Formula, Symmetry, Case, Method, ΔEf [eV]
PrFeC2, No. 9, "neutral carbon vacancy defect, C-rich", ML-DFT (r2SCAN), 1.4
Ca2RhZn, No. 11, "neutral rhodium vacancy defect, Rh-rich", ML-DFT (r2SCAN), 1.2
La2Cu2Ag, No. 127, "neutral copper vacancy defect, Cu-rich", ML-DFT (r2SCAN), 0.4
Li3LaPd2, No. 12, "neutral lanthanum vacancy defect, La-rich", ML-DFT (r2SCAN), 2.8
MnCoSiO5, Pnnm, "neutral O vacancy, O-rich", ML-r²SCAN+U, 3.1
LuPd2In, No. 164, "neutral lutetium vacancy defect, Lu-rich", ML-DFT (r2SCAN), 3.4
MgSn3, No. 64, "neutral magnesium vacancy defect, Mg-rich", ML-DFT (r2SCAN), 0.8
Ti3La5N8, No. 166, "neutral nitrogen vacancy defect, N-rich", ML-DFT (r2SCAN), 3.1
GeTi2O6, P-31m, "neutral O vacancy, O-rich", ML-DFT (r2SCAN), 4.4
Ca6Al2O, No. 12, "neutral oxygen vacancy defect, O-rich", ML-DFT (r2SCAN), 6.6
Li4Ca3V3O12Cl, No. 218, "neutral oxygen vacancy defect, O-rich", ML-r²SCANh, 5.5
Pb6IrO12, No. 148, "neutral oxygen vacancy defect, O-rich", ML-DFT (r2SCAN), 0.2